Estimated by a model fitted to DFT

SiC (P63mc), N migration by the interstitial mechanism, 4H, charge -2 | ML-predicted r2SCAN meta-GGA | migration barrier 2.45 eV
corundum aluminum oxide, interstitial Cu diffusion, q=0 | surrogate r2SCAN meta-GGA | migration barrier 1.59 eV
zinc-blende ZnS, Y–vacancy pair moving on the Zn sublattice, q=-1 | estimated r2SCAN meta-GGA | migration barrier 1.57 eV
InP (F-43m), C migration by the vacancy mechanism, zinc-blende, on P's site, paired with a vacancy of P, charge +2 | ML-r2SCAN meta-GGA | migration barrier 2.14 eV
Ga2O3 (C2/m), H migration by the interstitial mechanism, β-phase, charge -1 | ML-predicted HSE06 hybrid DFT | migration barrier 1 eV
rutile titanium dioxide, interstitial Ge diffusion, q=+2 | estimated r2SCAN meta-GGA | migration barrier 1.01 eV
tetragonal tin monoxide, S–vacancy pair moving on the O sublattice, q=0 | surrogate HSE06 hybrid DFT | migration barrier 2.09 eV
ZnSe (zinc selenide), interstitial Ge diffusion, q=+2 | estimated r2SCAN meta-GGA | migration barrier 0.81 eV
tetragonal zirconium dioxide, C–vacancy pair moving on the O sublattice, q=0 | ML-HSE06 hybrid DFT | migration barrier 1.43 eV
ZnTe (F-43m), Si migration by the interstitial mechanism, zinc-blende, charge +2 | ML-r2SCAN meta-GGA | migration barrier 0.91 eV
ordered crystalline IGZO, interstitial vanadium diffusion, q=+2 | ML-predicted HSE06 hybrid DFT | migration barrier 1.18 eV
diamond-cubic carbon, As–vacancy pair moving on the C sublattice, q=+1 | surrogate r2SCAN meta-GGA | migration barrier 9.17 eV
In2O3 (Ia-3), Ta migration by the interstitial mechanism, bixbyite, charge +3 | ML-estimated r2SCAN meta-GGA | migration barrier 1.81 eV
zircon-type ZrSiO4, interstitial Fe diffusion, q=+2 | ML-predicted r2SCAN meta-GGA | migration barrier 0.61 eV
fluorite-type nickel disilicide, Ag–vacancy pair moving on the Ni sublattice | ML-predicted r2SCAN meta-GGA | migration barrier 3.35 eV
AlAs (aluminum arsenide), Sr–vacancy pair moving on the Al sublattice, q=-4 | estimated r2SCAN meta-GGA | migration barrier 2.29 eV
TiN (titanium nitride), La–vacancy pair moving on the N sublattice | ML-r2SCAN meta-GGA | migration barrier 3.89 eV
CdTe (cadmium telluride), O–vacancy pair moving on the Te sublattice, q=+2 | ML-r2SCAN meta-GGA | migration barrier 1.38 eV
rock-salt tantalum carbide, Pt–vacancy pair moving on the C sublattice | ML-estimated r2SCAN meta-GGA | migration barrier 3.92 eV
bixbyite yttria, W–vacancy pair moving on the Y sublattice, q=0 | surrogate HSE06 hybrid DFT | migration barrier 3.41 eV
rhombohedral yttrium oxyfluoride, interstitial Sb diffusion, q=+5 | estimated r2SCAN meta-GGA | migration barrier 2.67 eV
rhombohedral LAO, interstitial Ga diffusion, q=+1 | estimated r2SCAN meta-GGA | migration barrier 1.26 eV
monoclinic hafnia, Lu–vacancy pair moving on the Hf sublattice, q=-5 | ML-predicted r2SCAN meta-GGA | migration barrier 2.93 eV
HfZrO4 (Pc), Se migration by the interstitial mechanism, ordered ferroelectric, charge 0 | estimated HSE06 hybrid DFT | migration barrier 0.94 eV